Surrogate-model predictions

Fdd2 Ag₂O₃(010) grown on Fm-3m Cs₂PtCl₆(110) | surrogate r2SCAN+rVV10 | work of interfacial separation 0.5 J m-2
Pnma CoB(210) grown on Pm-3m TbMg(110) | surrogate r2SCAN+rVV10 | work of interfacial separation 3.2 J m-2
Pm-3m PaIr₃(100) grown on C2/c Cu₆Sn₅(110) | surrogate r2SCAN+rVV10 | work of interfacial separation 4 J m-2
P6/mmm AlB₂(0001) grown on P6₃/mmc Ti₂AlN(0001) | surrogate r2SCAN+rVV10 | work of interfacial separation 7 J m-2
Fm-3m Ag(110) on R-3m Sb(0001) | surrogate r2SCAN+rVV10 | work of interfacial separation 1 J m-2
P-3m1 NiTe₂(0001) grown on P6₃/m Si₃N₄(0001) | surrogate r2SCAN+rVV10 (remark: this method failed a lab check: work of separation) | work of interfacial separation 1 J m-2
Pm-3n Mo₃Ga(100) grown on R-3m Sr₂NI(0001) | surrogate r2SCAN+rVV10 (remark: this method failed a lab check: work of separation) | work of interfacial separation 0.6 J m-2
P6₃/mmc Zr(10-11) grown on C2/m Pt₃Si(11-1) | surrogate r2SCAN+rVV10 | work of interfacial separation 4.9 J m-2
P6/mmm YCu₅(10-10) grown on Cmcm Pd₃Te₂(010) | surrogate r2SCAN+rVV10 | work of interfacial separation 2.8 J m-2
Pm-3m LiTl(110) on I23 Bi12GeO20(100) | surrogate r2SCAN+rVV10 (remark: this method failed a lab check: work of separation) | work of interfacial separation 1.2 J m-2
P-3m1 PtSe₂(0001) grown on Pm-3m HoHg(110) | surrogate r2SCAN+rVV10 | work of interfacial separation 1.7 J m-2
I4₁/amd ZrSiO₄(100) grown on R-3 CrI₃(0001) | surrogate r2SCAN+rVV10 | work of interfacial separation 0.3 J m-2